# Predictions of a model fitted to DFT for known or invented materials (not calculations)

crystal, space group, case, method, remark, result
YF3 (yttrium fluoride), "Pnma, No. 62", substitutional Zr on the Y site, ML-hybrid DFT (HSE06), further charges may be stable, transition level above valence band (+1/0) 7.44 eV
amorphous Lu0.47Ta0.45Al0.08O1.95, -, -, ML-r2SCAN+rVV10, a learned potential made the glass, formation energy -3.40 eV/atom